Neural-network predictions for possibly hypothetical materials (not first-principles results).

1. W3Fe8Ge (R3m): ML-r2SCAN V/N 12.7 Å³/atom
2. Ba2GeP2N6 (Cmcm): ML-r2SCAN+rVV10 shifted to the HSE06 gap theoretical maximum power conversion efficiency of a 0.5 μm thick solar cell from direct absorption 0.8 %